Machine-learning estimates, not calculations

estimated HSE06 predicts that Ba on Hf's site next to interstitial N in monoclinic HfO2 has a complex binding energy for total charge -1 of 1.45 eV.

ML-estimated HSE06 gives one Mg atom in place of a host Si atom as a nearest neighbour of a single K interstitial in 4H-SiC a binding energy (positive if they attract) (Mg_Si(0) + K_i(+1) → Mg_Si–K_i(+1)) of 0.64 eV.

ML-HSE06 gives the Zn-on-Hf substitution and C on the O sublattice side by side in Hf0.5Zr0.5O2 in hafnia's polar orthorhombic form, with Hf and Zr in alternate (001) planes a binding energy of the pair in charge state +2 of 3.5 eV.

ML-HSE06 predicts that a single Si atom replacing O in the first coordination shell of a single Te atom replacing O in β-Ga2O3 has a pair binding energy (Si_O(+2) + Te_O(0) → Si_O–Te_O(+2)) of 1 eV.

surrogate HSE06 predicts that the La_B-H_i pair in h-BN (space group P63/mmc) has a fixed-charge binding energy (q = -1) of 1.16 eV.

surrogate HSE06 predicts that the first-neighbour pair formed by the W-on-Zr substitution and Ge occupying one Zr site in monoclinic ZrO2 (space group P21/c) has a binding energy when E_F lies at mid-gap of 0.47 eV.

ML-HSE06 gives a Ta atom occupying an Al site beside Ca at an Al site in alpha-Al2O3 a charge-neutral pair binding energy of 5.6 eV.

ML-estimated HSE06 gives a single Te atom replacing Si immediately neighbouring the Co_i defect in diamond cubic Si (space group Fd-3m) a complex binding energy with E_F at mid-gap of -0.15 eV.

ML-HSE06 gives Al on Ga's site next to interstitial K in In0.5Ga0.5As, with In and Ga in alternate (001) planes (the real alloy is mostly random) a fixed-charge binding energy for Al_Ga(0) + K_i(+1) → Al_Ga–K_i(+1) of 0 eV.

ML-estimated HSE06 gives the S_O-Zr_In complex in bixbyite In2O3 an energy released by the reaction S_O(+6) + Zr_In(+1) → S_O–Zr_In(+7) of -1.63 eV.

ML-predicted HSE06 gives the P_N-Sr_Ga complex in wurtzite GaN a binding energy with the Fermi level at mid-gap of -0.47 eV.

estimated HSE06 predicts that the Sc_Zn substitutional defect directly beside the W_In substitutional defect in InGaZnO4 (space group P2/m) (an ordered alloy) has a pair binding energy at total charge +4 of -0.69 eV.